Estimates, from a fitted model

# ML-estimated ε_0; ML-estimated shear modulus [GPa]
SrPrGaO4 | 20.6, 71
LiBaAsO4 (space group R-3) | 10.0, 32.9
Ca2PO3N | 11.5, 48.3
Y0.06Er0.94PO4 | 8.2, 67
CeHoTaO6 | 23.2, 74
K2Pr4O7 | 20.2, 39.8
BaZrTe2O7 | 24.8, 27.5
BaNb2Bi2O9 | 180, 57
K2GeI4 | 12.9, 6.7
Pb0.8Ba0.2MnO3 | 46.9, 53
HLa(IO3)4 | 10.9, 18.2
Fe2SeO4 (space group Pnma) | 11.2, 38.7
PbSn0.3Ti0.7O3 | 408, 45.3
Gd1.9Sm0.1MnCoO6 | 17.7, 71
Bi2W3O12 | 32.7, 42.7